- amorphous SiO2/HfO2 with an oxide layer of 50% Ta and 50% Sn: ML-r2SCAN (remark: a learned potential made the glass; this method failed a lab check; the HfO2 is largely crystalline) change in threshold voltage -0.164 V
- a-SiO$_{2}$/(Al,Gd)O$_{x}$/a-HfO$_{2}$ (Al:Gd = 50:50 in the interlayer): ML-r2SCAN (remark: a learned potential made the glass; this method failed a lab check; the HfO2 is largely crystalline) change in threshold voltage -0.207 V
- amorphous SiO2/HfO2 with an oxide layer of 50% Lu and 50% Th: ML-r2SCAN (remark: a learned potential made the glass; this method failed a lab check; the HfO2 is largely crystalline) change in threshold voltage -0.285 V
- amorphous SiO$_{2}$/HfO$_{2}$ stack with a layer of polonium oxide at a cation areal density of 10.9×10¹⁴ cm⁻²: ML-r2SCAN (remark: a learned potential made the glass; this method failed a lab check; the HfO2 is largely crystalline) change in threshold voltage -0.844 V
- a-SiO$_{2}$/(Eu,Gd)O$_{x}$/a-HfO$_{2}$ (Eu:Gd = 75:25 in the interlayer): ML-r2SCAN (remark: a learned potential made the glass; this method failed a lab check; the HfO2 is largely crystalline) change in threshold voltage -0.423 V
- a-SiO$_{2}$/(Zr,Ta)O$_{x}$/a-HfO$_{2}$ (Zr:Ta = 75:25 in the interlayer): ML-r2SCAN (remark: a learned potential made the glass; this method failed a lab check; the HfO2 is largely crystalline) change in threshold voltage -0.100 V
- a-SiO$_{2}$/(B,Yb)O$_{x}$/a-HfO$_{2}$ (B:Yb = 50:50 in the interlayer): ML-r2SCAN (remark: a learned potential made the glass; this method failed a lab check; the HfO2 is largely crystalline) change in threshold voltage -0.196 V
- amorphous SiO$_{2}$/HfO$_{2}$ with a dipole layer of Po oxide: ML-r2SCAN (remark: a learned potential made the glass; this method failed a lab check; the HfO2 is largely crystalline) change in threshold voltage -0.844 V
- a-SiO$_{2}$/(Sc,B)O$_{x}$/a-HfO$_{2}$ (Sc:B = 75:25 in the interlayer): ML-r2SCAN (remark: a learned potential made the glass; this method failed a lab check; the HfO2 is largely crystalline) change in threshold voltage -0.127 V
- amorphous SiO2/HfO2 with an oxide layer of 75% C and 25% Sc: ML-r2SCAN (remark: a learned potential made the glass; this method failed a lab check; the HfO2 is largely crystalline) change in threshold voltage -0.460 V
- a-SiO$_{2}$/(Ra,Na)O$_{x}$/a-HfO$_{2}$ (Ra:Na = 75:25 in the interlayer): ML-r2SCAN (remark: a learned potential made the glass; this method failed a lab check; the HfO2 is largely crystalline) change in threshold voltage -1.380 V
- a-SiO$_{2}$/(Ag,B)O$_{x}$/a-HfO$_{2}$ (Ag:B = 75:25 in the interlayer): ML-r2SCAN (remark: a learned potential made the glass; this method failed a lab check; the HfO2 is largely crystalline) change in threshold voltage -0.871 V
- a-SiO$_{2}$/(Ca,Dy)O$_{x}$/a-HfO$_{2}$ (Ca:Dy = 50:50 in the interlayer): ML-r2SCAN (remark: a learned potential made the glass; this method failed a lab check; the HfO2 is largely crystalline) change in threshold voltage -0.663 V
- amorphous SiO2/HfO2 with an oxide layer of Ta, at 3.6×10¹⁴ cations/cm²: ML-r2SCAN (remark: a learned potential made the glass; this method failed a lab check; the HfO2 is largely crystalline) change in threshold voltage -0.220 V
- a-SiO$_{2}$/(Ac,Po)O$_{x}$/a-HfO$_{2}$ (Ac:Po = 75:25 in the interlayer): ML-r2SCAN (remark: a learned potential made the glass; this method failed a lab check; the HfO2 is largely crystalline) change in threshold voltage -0.877 V
- amorphous SiO2/HfO2 with an oxide layer of 75% P and 25% Al: ML-r2SCAN (remark: a learned potential made the glass; this method failed a lab check; the HfO2 is largely crystalline) change in threshold voltage -0.281 V